Output of a DFT surrogate for possibly hypothetical materials (not simulated directly)

Task: estimate the ML-r2SCAN+rVV10 result for HgAlSiSb₃ in P4/nmm.
Answer: shear modulus G 21 GPa

Q: What does ML-r2SCAN give for La₆Mn₂NiN₇ in I4/mmm?
A: The shear modulus G is 69 GPa.

Q: What does ML-r2SCAN give for Sr₂OsN₄ in P2₁/m?
A: The shear modulus G is 27 GPa.

Q: What does ML-PBEsol give for Mn₇Ga₁₀FeMo₂ in P2/c?
A: The shear modulus G is 76 GPa.

Task: estimate the ML-r2SCAN result for Ca₇Ta₁₄B₄Ir₁₉ in I4/mmm.
Answer: shear modulus G 76 GPa

Q: What does ML-r2SCAN give for MnCoGa₂ in P2₁/c?
A: The shear modulus G is 59 GPa.

Q: What does ML-HSE06 give for CaGa₂AlON₃ in R3m?
A: The shear modulus G is 93 GPa.

Q: What does ML-r2SCAN give for Ti5CoNi4 in P4/mmm?
A: The shear modulus G is 53 GPa.